Properties predicted by machine learning for known or invented materials (not calculations).

Calculations on Nb3BAs [P21/m] with ML-r2SCAN yield an intraband plasma frequency of 3.30 eV.
With ML-r2SCAN, we obtain for SrLa2Zn6 [P6/mmm] an intraband plasma frequency of 3.83 eV.